Estimates, from a fitted model

Columns: ML-estimated c-axis lattice constant [Å]; ML-estimated point of fusion [K]; ML-estimated formation enthalpy [eV/atom]; ML-estimated incompressibility [GPa]; ML-estimated hardness [gigapascals]
Ti3AlN2 (P63/mmc): 20.05 2354 -1.44 200 3.3
TmMn12 (I4/mmm, #139): 5.19 1580 -0.06 119 6.5
Ca5Nb3IO12 (P63/m, #176): 8.01 1921 -3.13 92 5.1
SrCr2Sb2 (I4/mmm, #139): 14.09 1444 -0.44 51 2.7
Ba2SmBrO3 (P4/nmm, #129): 16.69 1892 -3.25 61 3.2
Ti0.76Cr0.24Au2 (P6/mmm, #191): 5.82 1518 -0.31 161 3.0
YCaPSe (R-3m, #166): 24.20 2262 -2.02 62 4.4
TeNCl3O3 (R3c): 10.22 331 -0.36 10.4 0.8